At the ML model of a dielectric-dependent hybrid + spin-orbit coupling level, PbSnO3/Sr0.5Pb0.5ZrO3 on KTaO3(001) (remark: this method failed a lab check) shows a valence band offset Ev(PbSnO₃) − Ev(Sr₀.₅Pb₀.₅ZrO₃) of -0.44 eV.

According to ML-r2SCAN, amorphous strontium zirconium tantalum oxynitride (Zr/(Sr+Zr+Ta) = 0.26, Ta/(Sr+Zr+Ta) = 0.21, N/(N+O) = 0.47) (remark: a learned potential made the glass) has a static relative permittivity of 16.8.

At the ML-r2SCAN+rVV10 level, rhombohedral RbNaTlSb (R3m) shows a hole mass of 0.74 m₀.

According to ML-r2SCAN, orthorhombic Ba₃Rh₂H₁₂ (Ama2) (remark: without LO-TO splitting) has a top zone-centre optical mode of 2015 cm-1.